Calculated results with some random noise added

| crystal | symmetry | case | functional | remark | result |
|---|---|---|---|---|---|
| tungstenite (WS2) | P63/mmc | O replacing a S atom beside O in place of one S atom | approximate HSE06 | - | binding energy with pair and constituents neutral 0.51 eV |
| tetragonal SrTiO3 | - | F replacing an O atom next to Nb replacing a Ti atom | approximate HSE06 | sensitive to the host's soft mode; the perfect host can distort, which the reference lacks | pair binding energy for a Fermi level at the host's own trapped hole's level -0.36 eV |
| monoclinic HfO2 | - | nearest-neighbor pair of yttrium in place of one hafnium atom and a Si_Hf substitution | approximate HSE06 | the host may rearrange around Y_Hf(+1) | binding energy for E_F pinned at the host's own trapped hole's level 0.64 eV |
| wurtzite AlN | P63mc | complex of zirconium substituting for aluminum and zirconium in place of one aluminum atom | approximate HSE06 | - | binding energy of the complex formed via Zr_Al(0) + Zr_Al(0) → Zr_Al–Zr_Al(0) 0.88 eV |
| α-quartz SiO2 | - | Al at a site normally held by Si in the first coordination shell of one Cu atom in an interstitial position | approximate HSE06 | the host may rearrange around Al_Si–Cu_i(-2); the host may rearrange around Cu_i(-1) | fixed-charge binding energy (q = -2) -0.31 eV |
| β-Ga2O3 | - | Cl on O's site next to N on O's site | approximate HSE06 | - | binding energy (attraction positive) for Cl_O(+1) + N_O(0) → Cl_O–N_O(+1) 0.17 eV |
| B1 MgO | - | V_O defect and Ti substituting for Mg side by side | approximate HSE06 | - | binding energy (Fermi level at mid-gap) -0.05 eV |
| silicon | - | S replacing a Si atom paired with an extra, interstitial F atom | approximate HSE06 | - | Fermi-level-dependent binding energy at the conduction band's bottom 1.17 eV |
| α-Al2O3 | - | Ge_Al substitution next to Si replacing an Al atom | approximate HSE06 | - | binding energy (positive if they attract) (Ge_Al(-1) + Si_Al(-1) → Ge_Al–Si_Al(-2)) 1.15 eV |
| β-Si3N4 | - | O on N's site next to Si on N's site | approximate HSE06 | - | complex binding energy with E_F at mid-gap 0.29 eV |
| Hf0.5Zr0.5O2 in hafnia's polar orthorhombic form, with Hf and Zr in alternate (001) planes | - | first-neighbour pair formed by Al on the Zr sublattice and Ga occupying one Hf site | approximate HSE06 | the host may rearrange around Al_Zr–Ga_Hf(0) | reaction energy gain for Al_Zr(0) + Ga_Hf(0) → Al_Zr–Ga_Hf(0) 0.58 eV |
| bixbyite Y2O3 | - | substitutional germanium on the yttrium sublattice next to germanium on the yttrium site | approximate HSE06 | some electrons of Ge_Y–Ge_Y(-4) may be the host's own; the host may rearrange around Ge_Y–Ge_Y(-4); some electrons of Ge_Y(-2) may be the host's own | reaction energy gain for Ge_Y(-2) + Ge_Y(-2) → Ge_Y–Ge_Y(-4) -0.12 eV |